Surrogate-model predictions

Within ML-estimated DFT-HSE06, Cd$_{\mathrm{C}}$–C$_{\mathrm{Si}}$ in 3C-SiC (remark: shallow levels aren't counted) is found to have a (1+/0) donor level above the valence band of 0.81 eV. Within ML-predicted DFT-HSE06, O$_{\mathrm{i}}$–Be$_{\mathrm{i}}$ in InP (indium phosphide) is found to have a binding energy E$_{b}$ ((Be$_{\mathrm{i}}$–O$_{\mathrm{i}}$)$^{×}$ formed from Be$_{\mathrm{i}}^{×}$ + O$_{\mathrm{i}}^{×}$, energy released on pairing) of 0.53 eV.